C₁₀H₁₂CdN₄O₄ (space group P1̄) by ML-HSE06 with spin-orbit coupling where it matters, over all directions → average electron effective mass 6.2 m_e
Li₂Co₃NbO₈ (space group P4₃32) by ML-r²SCAN+rVV10 → average electron effective mass 1.58 m_e
K₂Cu(CO₃)₂ (space group Fdd2) by ML-r2SCAN → average electron effective mass 12.5 m_e
Cs2K3TlPt3Cl12 (space group Pmmm) by ML-r²SCAN+rVV10 → average electron effective mass 1.00 m_e
MgInO(PO₄) (space group Pnnm) by ML-r²SCAN+rVV10 → average electron effective mass 0.44 m_e
Ba6TeSe2S3 (space group C2/m) by ML-r²SCAN+rVV10 → average electron effective mass 0.44 m_e
Cs2Pu3O8(TeO3)2 (space group P-1) by ML-r²SCAN+U → average electron effective mass 12.5 m_e
Al₂SnAs₅P₉ (space group Pna2₁) by ML-HSE06 → average electron effective mass 0.48 m_e
BC4PH12Br4 (space group F-43m) by ML-r²SCAN+rVV10 → average electron effective mass 1.16 m_e
CdCrO₃ (space group P1̄) by ML-r²SCAN+U → average electron effective mass 6.4 m_e
ZnCr₃Te₃Pb₂O₁₈ (space group I4₁/amd) by ML-r²SCAN+U → average electron effective mass 3.5 m_e
MnIn₂SeS₃ (space group P1) by ML-r²SCAN+rVV10 → average electron effective mass 0.29 m_e